Estimated by a model fitted to DFT

Q: What does ML-predicted r²SCAN+rVV10 give for the B-terminated AlB2 (0001)–Be (0001) interface (remark: this method has passed no lab check, and failed one on pairs that react)?
A: The interfacial work of separation is 3.04 J m-2.

Q: What does ML-predicted r²SCAN+rVV10 give for orthorhombic AuSn4 (110)/chalcopyrite AgAlTe2 (101) (remark: this method failed a lab check: work of separation)?
A: The interfacial work of separation is 0.6 J m-2.